Surrogate-model predictions

Task: estimate the surrogate r2SCAN+rVV10 result for cubic Cu3Au(111) on fcc Co(110).
Answer: W_sep 3.17 J m⁻²

Task: estimate the surrogate r2SCAN+rVV10 result for I4/mcm Hf2Si(211) on P6/mmm YB2(10-11).
Answer: W_sep 2.73 J m⁻²

Q: What does surrogate r2SCAN+rVV10 give for orthorhombic SrSn(111) on AlB2-type YSi2(10-11)?
A: The W_sep is 1.16 J m⁻².

Task: estimate the surrogate r2SCAN+rVV10 result for δ-NbN(100) on cubic PbTiO3(100) (remark: this method failed a lab check: work of separation).
Answer: W_sep 1.63 J m⁻²

Task: estimate the surrogate r2SCAN+rVV10 result for Cmcm ZrSi2(001) on P21/m HfSe3(001) (remark: this method failed a lab check: work of separation).
Answer: W_sep 0.83 J m⁻²

Task: estimate the surrogate r2SCAN+rVV10 result for P63/mmc Zr(0001) on P6/mmm La10Si8O3(10-10).
Answer: W_sep 2.63 J m⁻²

Task: estimate the surrogate r2SCAN+rVV10 result for cubic TiC(100) on cubic ScPt(111).
Answer: W_sep 2.34 J m⁻²

Q: What does surrogate r2SCAN+rVV10 give for tetragonal MoO2(101) on tetragonal Hf3Te2(001)?
A: The W_sep is 0.62 J m⁻².